Surrogate-model predictions

ML-HSE06 predicts that the In_Ti-S_O pair in anatase (TiO2) (remark: shallow levels aren't counted) has a thermodynamic charge transition level (+1/-1) from the valence band of 2.28 eV.